Values estimated by a neural network for possibly hypothetical materials (not first-principles results).

crystal  symmetry  functional  ab-plane hole mass [m_0]
Mn2GaO4  #141  ML-r2SCAN+U  3